Estimates from a network trained on simulations for known or invented materials:

Ba2OReNi4 (P21/m)
functional: ML-HSE06
predicted band gap: 0.0 eV

CuGaSnS₄ (Imma)
functional: ML-DD-RSH-CAM with spin-orbit coupling
predicted band gap: 1.7 eV

Mg₂TeBr₂ (R-3m)
functional: ML-GW (G₀W₀@r²SCAN)
predicted band gap: 3.4 eV

RbGeNaSe₃ (C2)
functional: ML-HSE06
predicted band gap: 2.6 eV

Sr6CaHf(BO3)6 (R-3)
functional: ML-HSE06
predicted band gap: 6.5 eV

Ge5SeS4 (P21/c)
functional: ML-G0W0 with spin-orbit coupling
predicted band gap: 1.5 eV

MgMn₃ZnO₈ (R-3)
functional: ML-HSE06
predicted band gap: 3.6 eV

NaMnYBr₆ (P-31c)
functional: ML-HSE06
predicted band gap: 4.7 eV

CaAl₂PAsSe₄ (P2₁/c)
functional: ML-HSE06
predicted band gap: 2.1 eV

Sr3Ca2O5 (Cmmm)
functional: ML-DD-RSH-CAM
predicted band gap: 6.5 eV

NaMg2RhH8 (P-3m1)
functional: ML-HSE06
predicted band gap: 3.0 eV

Tl₂SeO₃ (P-3m1)
functional: ML-HSE06
predicted band gap: 3.3 eV